Estimates for ideal, clean interfaces

We ran ML-r2SCAN+rVV10 on C2/m NbAs2(20-1) on P4/mmm K2PdCl4(001) (remark: this method failed a lab check: work of separation) and found that its work per unit area to separate the interface into two free surfaces is 0.2 J/m².
We ran ML-r2SCAN+rVV10 on P4/nmm HfSiS(001) on I4/mcm Ba3SiO5(001) (remark: this method failed a lab check: work of separation) and found that its work per unit area to separate the interface into two free surfaces is 0.4 J/m².
We ran ML-r2SCAN+rVV10 on a Co2FeAl(110) [Fm-3m]/PrMg(100) [Pm-3m] junction and found that its work per unit area to separate the interface into two free surfaces is 2.9 J/m².
When a W(100) [Im-3m]/ZnP2(001) [P43212] junction is calculated with ML-r2SCAN+rVV10 (remark: this method failed a lab check: work of separation), the work per unit area to separate the interface into two free surfaces is 3.3 J/m².
When a LaLuO3(100) [Pnma]/BiScO3(010) [Cc] junction is calculated with ML-r2SCAN+rVV10, the work per unit area to separate the interface into two free surfaces is 2.4 J/m².
When Pm-3m FeCo(110) on Pm-3m BaSnO3(110) is calculated with ML-r2SCAN+rVV10 (remark: this method failed a lab check: work of separation), the work per unit area to separate the interface into two free surfaces is 2.5 J/m².
We ran ML-r2SCAN+rVV10 on a Ta2N(10-10) [P-31m]/TiAl3(112) [I4/mmm] junction and found that its work per unit area to separate the interface into two free surfaces is 3.8 J/m².
We ran ML-r2SCAN+rVV10 on a FeNi(001) [P4/mmm]/PbF2(110) [Fm-3m] junction (remark: this method failed a lab check: work of separation) and found that its work per unit area to separate the interface into two free surfaces is 1.1 J/m².
When an YPtSb(110) [F-43m]/Li2Te(110) [Fm-3m] junction is calculated with ML-r2SCAN+rVV10, the work per unit area to separate the interface into two free surfaces is 1 J/m².
We ran ML-r2SCAN+rVV10 on a SrRuO3(010) [Pnma]/NaInS2(10-14) [R-3m] junction (remark: this method failed a lab check: work of separation) and found that its work per unit area to separate the interface into two free surfaces is 1.7 J/m².
We ran ML-r2SCAN+rVV10 on Cmcm ZrSi(010) on Fm-3m DyH2(111) and found that its work per unit area to separate the interface into two free surfaces is 1.8 J/m².
We ran ML-r2SCAN+rVV10 on a Ni5Ge3(100) [C2]/TmNiSb(110) [F-43m] junction (remark: this method failed a lab check: work of separation) and found that its work per unit area to separate the interface into two free surfaces is 2.7 J/m².